Machine-learning estimates, not calculations

## film of L12 HfIr3 (100) on hexagonal MoN (10-10)
estimated r2SCAN+rVV10 results
work of separation (WoS): 5.12 J/m^2

## film of fcc Al (100) on cubic HfRu (100)
estimated r2SCAN+rVV10 results
work of separation (WoS): 5.11 J/m^2

## film of orthorhombic Y3Ge4 (001) on Chevrel-phase Mo3Te4 (10-11)
estimated r2SCAN+rVV10 results
work of separation (WoS): 1.17 J/m^2

## film of Heusler Co2MnSn (111) on cubic PbS (111)
estimated r2SCAN+rVV10 results
remark: this method failed a lab check: work of separation
work of separation (WoS): 1.92 J/m^2

## film of cubic CdS (110) on orthorhombic YCuS2 (100)
estimated r2SCAN+rVV10 results
work of separation (WoS): 0.44 J/m^2

## film of α-MoGe2 (101) on orthorhombic ZrGe2 (010)
estimated r2SCAN+rVV10 results
work of separation (WoS): 2.6 J/m^2

## film of tetragonal RbAlF4 (100) on orthorhombic AlGaN2 (110) [wurtzite (10-10)]
estimated r2SCAN+rVV10 results
work of separation (WoS): 1.2 J/m^2

## film of tetragonal NbAs (101) on trigonal Ag2F (01-11)
estimated r2SCAN+rVV10 results
work of separation (WoS): 2.17 J/m^2

## film of CsCl-type LiTl (100) on C40 NbGe2 (10-11)
estimated r2SCAN+rVV10 results
work of separation (WoS): 1.63 J/m^2

## film of tetragonal CuAu (110) on C15 LuIr2 (111)
estimated r2SCAN+rVV10 results
work of separation (WoS): 3.35 J/m^2

## film of hexagonal Pd2Ge (10-10) on β-In2S3 (001)
estimated r2SCAN+rVV10 results
remark: this method failed a lab check: work of separation
work of separation (WoS): 1.03 J/m^2

## Fd-3m ZrMo2(100) on Pnma Sb2S3(100)
estimated r2SCAN+rVV10 results
remark: this method failed a lab check: work of separation
work of separation (WoS): 3.49 J/m^2

## P42/mnm MoO2(001) on P63/m Ti3Se4(10-10)
estimated r2SCAN+rVV10 results
work of separation (WoS): 2.02 J/m^2

## film of rhombohedral InSe (0001) on monoclinic LaNbO4 (22-1)
estimated r2SCAN+rVV10 results
work of separation (WoS): 0.41 J/m^2

## film of perovskite CaSnO3 (001) on chalcopyrite-type CuPN2 (100)
estimated r2SCAN+rVV10 results
work of separation (WoS): 1.74 J/m^2

## film of tetragonal NiF2 (110) on 4H-CdBr2 (0001)
estimated r2SCAN+rVV10 results
work of separation (WoS): 0.21 J/m^2

## film of cubic TaN (100) on monoclinic Ti8Se3 (001)
estimated r2SCAN+rVV10 results
work of separation (WoS): 2.69 J/m^2

## film of orthorhombic PtSi (100) on trigonal BaMg2Sb2 (10-11)
estimated r2SCAN+rVV10 results
remark: this method failed a lab check: work of separation
work of separation (WoS): 1.31 J/m^2

## film of tetragonal PbTiO3 (100) on orthorhombic K2Se3 (110)
estimated r2SCAN+rVV10 results
work of separation (WoS): 0.52 J/m^2

## film of rhombohedral Ti2O3 (11-20) on fcc Au (111)
estimated r2SCAN+rVV10 results
work of separation (WoS): 1.22 J/m^2

## Fm-3m Pd(111) on R-3 CaMgC2O6(10-11)
estimated r2SCAN+rVV10 results
remark: this method failed a lab check: work of separation
work of separation (WoS): 0.59 J/m^2

## film of hexagonal Ti5Si3 (10-11) on orthorhombic Ag2BaSnS4 (100)
estimated r2SCAN+rVV10 results
remark: this method failed a lab check: work of separation
work of separation (WoS): 2.42 J/m^2

## film of kagome CoSn (10-10) on Heusler Co2FeSi (110)
estimated r2SCAN+rVV10 results
work of separation (WoS): 3.45 J/m^2

## film of tetragonal TiH2 (112) on TiO2 (110) [P4_2/mnm]
estimated r2SCAN+rVV10 results
remark: this method failed a lab check: work of separation
work of separation (WoS): 1.89 J/m^2